# Approximate values from a learned model for known or invented materials

Task: estimate the ML-r²SCAN result for hexagonal Li2Zn3Fe3CoO13 [P63mc, hexagonal].
Answer: Q_LSP (−ε′/ε″) at 633 nm 0.0

Q: What does ML-r²SCAN give for Zn2Ca2Sn3 [Cmmm]?
A: The Q_LSP (−ε′/ε″) at 633 nm is 0.4.

Q: What does ML-r²SCAN give for orthorhombic Y8Ga32Ni7Pd16Pt [Cmmm, orthorhombic]?
A: The Q_LSP (−ε′/ε″) at 633 nm is 0.2.

Task: estimate the ML-r²SCAN result for tetragonal Y4Au3Ga [P4/mmm, tetragonal].
Answer: Q_LSP (−ε′/ε″) at 633 nm 0.2

Q: What does ML-r²SCAN give for tetragonal SrYMg2 [P4/mmm, tetragonal]?
A: The Q_LSP (−ε′/ε″) at 633 nm is 0.3.

Q: What does ML-r²SCAN give for monoclinic Mg4Rb5Zn2 [P2/m, monoclinic]?
A: The Q_LSP (−ε′/ε″) at 633 nm is 1.1.

Task: estimate the ML-r²SCAN result for hexagonal La3RhPt2In3 [P-62m, hexagonal].
Answer: Q_LSP (−ε′/ε″) at 633 nm 0.1

Task: estimate the ML-r²SCAN result for cubic ScGeCu4 [F-43m, cubic].
Answer: Q_LSP (−ε′/ε″) at 633 nm 0.4

Q: What does ML-r²SCAN give for orthorhombic HfNb2C3 [Immm, orthorhombic]?
A: The Q_LSP (−ε′/ε″) at 633 nm is 0.1.

Task: estimate the ML-r²SCAN result for trigonal ScZn2Pt3 [P-3m1, trigonal].
Answer: Q_LSP (−ε′/ε″) at 633 nm 0.8

Q: What does ML-r²SCAN give for cubic Ni3W [Pm-3n, cubic]?
A: The Q_LSP (−ε′/ε″) at 633 nm is 0.0.

Task: estimate the ML-r²SCAN result for tetragonal Ta5NbB4 [P4/mmm, tetragonal].
Answer: Q_LSP (−ε′/ε″) at 633 nm 0.0

Q: What does ML-r²SCAN give for hexagonal Tm2K [P63/mmc, hexagonal]?
A: The Q_LSP (−ε′/ε″) at 633 nm is 0.2.

Task: estimate the ML-r²SCAN result for tetragonal NbGa3Rh4 [P4/mmm, tetragonal].
Answer: Q_LSP (−ε′/ε″) at 633 nm 0.0

Task: estimate the ML-r²SCAN result for tetragonal Al14PdHf [P4/mmm, tetragonal].
Answer: Q_LSP (−ε′/ε″) at 633 nm 1.0

Task: estimate the ML-r²SCAN result for AlPd2Ga2 [P4/mbm].
Answer: Q_LSP (−ε′/ε″) at 633 nm 0.1

Task: estimate the ML-r²SCAN result for tetragonal Y3MgAl2 [P4/mmm, tetragonal].
Answer: Q_LSP (−ε′/ε″) at 633 nm 0.1

Task: estimate the ML-r²SCAN result for Ca3Al3Zn8In6Pt3 [Imm2].
Answer: Q_LSP (−ε′/ε″) at 633 nm 0.3

Q: What does ML-r²SCAN give for tetragonal Mg2Pd2Zn [P4/mbm, tetragonal]?
A: The Q_LSP (−ε′/ε″) at 633 nm is 1.0.

Task: estimate the ML-r²SCAN result for hexagonal La6InSe2 [P-62m, hexagonal].
Answer: Q_LSP (−ε′/ε″) at 633 nm 0.5

Task: estimate the ML-r²SCAN result for CuPt5Se8 [F-43m].
Answer: Q_LSP (−ε′/ε″) at 633 nm 0.0

Task: estimate the ML-r²SCAN result for tetragonal Tl2ReO6 [P42/mnm, tetragonal].
Answer: Q_LSP (−ε′/ε″) at 633 nm 0.0

Task: estimate the ML-r²SCAN result for cubic NpRh2 [Fd-3m, cubic].
Answer: Q_LSP (−ε′/ε″) at 633 nm 0.2

Q: What does ML-r²SCAN give for Ba16Mg21Ni3Rh16 [Cm]?
A: The Q_LSP (−ε′/ε″) at 633 nm is 0.2.

Q: What does ML-r²SCAN give for orthorhombic PdAl7 [Fmmm, orthorhombic]?
A: The Q_LSP (−ε′/ε″) at 633 nm is 1.1.

Task: estimate the ML-r²SCAN result for rhombohedral Ca3Sc5Te8 [R-3m, rhombohedral].
Answer: Q_LSP (−ε′/ε″) at 633 nm 0.0

Task: estimate the ML-r²SCAN result for rhombohedral Y2Fe3Ti [R-3m, rhombohedral].
Answer: Q_LSP (−ε′/ε″) at 633 nm 0.1

Task: estimate the ML-r²SCAN result for orthorhombic Zr6MoIr5 [Cmmm, orthorhombic].
Answer: Q_LSP (−ε′/ε″) at 633 nm 0.0

Q: What does ML-r²SCAN give for tetragonal Pd5Au4Sb [P4/mmm, tetragonal]?
A: The Q_LSP (−ε′/ε″) at 633 nm is 0.5.

Task: estimate the ML-r²SCAN result for tetragonal Pt5Ge4 [I4/m, tetragonal].
Answer: Q_LSP (−ε′/ε″) at 633 nm 0.1

Q: What does ML-r²SCAN give for orthorhombic Ti3C2Rh [Cmmm, orthorhombic]?
A: The Q_LSP (−ε′/ε″) at 633 nm is 0.0.

Q: What does ML-r²SCAN give for Y2Pd3PtGa4 [P-4m2]?
A: The Q_LSP (−ε′/ε″) at 633 nm is 0.8.